Predictions of a model fitted to DFT for materials that may not exist (not simulated directly).

HgNa2Se4Sn (Pc), (100) facet | ML-r2SCAN+rVV10 | specific surface energy: 0.3 J/m^2
Ba3Sc7Bi2Sb3F9 (P3m1) | ML-r2SCAN+rVV10 | estimated bandgap: 0.0 eV